Surrogate-model predictions

{"formula": "Fm-3m TiN(100) grown on I4/mmm VNi3(001)", "xc": "surrogate r²SCAN+rVV10", "work of separation [J/m²]": 3.16}
{"formula": "F-43m SiC(100) grown on Pnnm CaBr2(010)", "xc": "surrogate r²SCAN+rVV10", "work of separation [J/m²]": 1.53}
{"formula": "Mg(0001)/Nb-ended NbB2(0001) interface", "xc": "surrogate r²SCAN+rVV10", "remark": "this method has passed no lab check, and failed one on pairs that react", "work of separation [J/m²]": 3}
{"formula": "P6/mmm NbAu2(10-10) grown on Pnnm CrB4(101)", "xc": "surrogate r²SCAN+rVV10", "work of separation [J/m²]": 4.18}
{"formula": "Pm-3m TmAu(111) grown on Pm-3n Nb3Au(111)", "xc": "surrogate r²SCAN+rVV10", "work of separation [J/m²]": 3.18}
{"formula": "P6/mmm MgB2(0001) grown on Fm-3m ZrO2(111)", "xc": "surrogate r²SCAN+rVV10", "remark": "this method failed a lab check: work of separation", "work of separation [J/m²]": 1.24}
{"formula": "Pnma Ni2Si(001) grown on Pna21 BeSiN2(010)", "xc": "surrogate r²SCAN+rVV10", "remark": "this method failed a lab check: work of separation", "work of separation [J/m²]": 2.05}
{"formula": "P63/mmc Ru(10-10) grown on Fm-3m KF(100)", "xc": "surrogate r²SCAN+rVV10", "remark": "this method failed a lab check: work of separation", "work of separation [J/m²]": 0.52}
{"formula": "Ccce AuSn4(001) grown on Pm-3m YZn(111)", "xc": "surrogate r²SCAN+rVV10", "work of separation [J/m²]": 2.59}
{"formula": "F-43m InP(100) grown on P4/nmm NdOBr(001)", "xc": "surrogate r²SCAN+rVV10", "work of separation [J/m²]": 0.38}
{"formula": "F-43m NiMnSb(110) grown on Pm-3m ScPt3(100)", "xc": "surrogate r²SCAN+rVV10", "work of separation [J/m²]": 3.5}
{"formula": "Pm-3m ScAl3(110) grown on Pbcn Rh2S3(100)", "xc": "surrogate r²SCAN+rVV10", "remark": "this method failed a lab check: work of separation", "work of separation [J/m²]": 2.45}